{"compound": "MoO3(100)/K3P(0001) interface, lattice match 2", "method": "ML-r²SCAN+rVV10 with HSE06 band edges", "valence offset (film less substrate) [eV]": -2.6}
{"compound": "V2MoO8(010)/CaGa2As2(11-20) interface", "method": "ML-r²SCAN+rVV10 with HSE06 band edges", "valence offset (film less substrate) [eV]": -2.5}
{"compound": "CaI2(0001)/TiS2(0001) interface", "method": "ML-r²SCAN+rVV10 with HSE06 band edges", "valence offset (film less substrate) [eV]": -0.7}
{"compound": "GdInO3(10-10)/BiGaO3(001) interface, lattice match 2", "method": "ML-r²SCAN+rVV10 with HSE06 band edges", "remark": "4f levels left out", "valence offset (film less substrate) [eV]": -0.7}
{"compound": "BaSnO3(100)/CsCl(110) interface", "method": "ML-r²SCAN+rVV10 with HSE06 band edges", "valence offset (film less substrate) [eV]": 0.7}
{"compound": "Fm-3m Ar(110) on Fm-3m BaS(100)", "method": "ML-r²SCAN+rVV10 with HSE06 band edges", "valence offset (film less substrate) [eV]": -6.1}
{"compound": "CaMg2Sb2(10-11)/CaSe(100) interface", "method": "ML-r²SCAN+rVV10 with HSE06 band edges", "valence offset (film less substrate) [eV]": 1.6}
{"compound": "tetragonal GeO2(110)/Ag2BaS2(0001) interface", "method": "ML-r²SCAN+rVV10 with HSE06 band edges", "valence offset (film less substrate) [eV]": -3.3}
{"compound": "Bi2OS2(001)/NiFe2O4(100) [spinel (110)] interface", "method": "ML-r²SCAN+rVV10 with HSE06 band edges", "valence offset (film less substrate) [eV]": 0.7}
{"compound": "Amm2 BaTiO3(100) on F-43m ZnTe(110), fit 2", "method": "ML-r²SCAN+rVV10 with HSE06 band edges", "valence offset (film less substrate) [eV]": -2.4}
{"compound": "cubic ZnS(110)/BaSnO3(110) interface, lattice match 2", "method": "ML-r²SCAN+rVV10 with HSE06 band edges", "valence offset (film less substrate) [eV]": 1.9}
{"compound": "P21/m In6S7(001) on R-3m TlErS2(0001)", "method": "ML-r²SCAN+rVV10 with HSE06 band edges", "remark": "4f levels left out", "valence offset (film less substrate) [eV]": -0.6}